formula, space group, theory, reflectivity (650 nm) [%]
Co1 Cu2 Zr1, P4mm, ML-r2SCAN, 54.0